Q: What does ML-r²SCAN shifted to the HSE06 gap give for AgBi4F13 [I-4]?
A: The νd is 48.2.

Q: What does ML-r²SCAN shifted to the HSE06 gap+SOC give for Au2GeMoO6 [No. 129]?
A: The νd is 9.7.

Task: estimate the ML-r²SCAN+U+rVV10 shifted to the HSE06 gap result for ordered SrNiBr2.4Cl1.6 [No. 144].
Answer: νd 22.3

Task: estimate the ML-r²SCAN+rVV10 shifted to the HSE06 gap result for SrSHBr [No. 186].
Answer: νd 31.7

Q: What does ML-r²SCAN+rVV10 shifted to the HSE06 gap give for S7H19BrN2 [No. 4]?
A: The νd is 27.6.

Task: estimate the ML-r²SCAN+rVV10 shifted to the HSE06 gap result for Hg3Be6K6Ge2S16 [No. 2].
Answer: νd 16.3

Task: estimate the ML-r²SCAN+rVV10 shifted to the HSE06 gap result for GaNaSi2O6 [No. 9].
Answer: νd 73

Q: What does ML-r²SCAN+U shifted to the HSE06 gap give for the thallium lutetium manganese oxide TlLuMnO3 [No. 63]?
A: The νd is 9.7.

Q: What does ML-r²SCAN shifted to the HSE06 gap give for Lu2S3O12 [No. 167]?
A: The νd is 73.

Task: estimate the ML-r²SCAN+U shifted to the HSE06 gap result for Ce2TeF4 [No. 166].
Answer: νd 20.0

Q: What does ML-r²SCAN+U shifted to the HSE06 gap give for VO4Te [No. 14]?
A: The νd is 19.6.

Task: estimate the ML-r²SCAN shifted to the HSE06 gap result for the europium beryllium lead oxide Eu2Be2PbO7 [No. 113].
Answer: νd 12.0

Q: What does ML-r²SCAN shifted to the HSE06 gap give for the rubidium lead fluoride RbPbF5 [No. 74]?
A: The νd is 42.5.

Q: What does ML-r²SCAN shifted to the HSE06 gap give for CsCaN3O6 [No. 146]?
A: The νd is 35.0.

Q: What does ML-r²SCAN+rVV10 shifted to the HSE06 gap give for C10H8ZnO6 [C2/c]?
A: The νd is 18.9.

Task: estimate the ML-r²SCAN shifted to the HSE06 gap+SOC result for the thallium cobalt oxide TlCo3O6 [No. 12].
Answer: νd 8.4

Q: What does ML-r²SCAN shifted to the HSE06 gap give for the francium rubidium bismuth fluoride Fr2RbBiF6 [No. 225]?
A: The νd is 46.9.

Task: estimate the ML-r²SCAN+rVV10 shifted to the HSE06 gap result for C4H5N2O3Bi [No. 14].
Answer: νd 24.1

Task: estimate the ML-r²SCAN+rVV10 shifted to the HSE06 gap result for Si15H8OI4 [No. 40].
Answer: νd 7.1

Q: What does ML-r²SCAN shifted to the HSE06 gap give for HfP2O7 [R-3m]?
A: The νd is 61.6.

Task: estimate the ML-r²SCAN+rVV10 shifted to the HSE06 gap result for ordered KRbTe0.5Se0.5 [No. 99].
Answer: νd 10.3

Q: What does ML-r²SCAN+rVV10 shifted to the HSE06 gap give for La2Hf3O9 [C2/m]?
A: The νd is 42.4.

Task: estimate the ML-r²SCAN+rVV10 shifted to the HSE06 gap result for C4H14Br2NO8Sm [P21].
Answer: νd 46.8

Task: estimate the ML-r²SCAN+rVV10 shifted to the HSE06 gap result for C7H14SNaO9P2 [P-1].
Answer: νd 39.6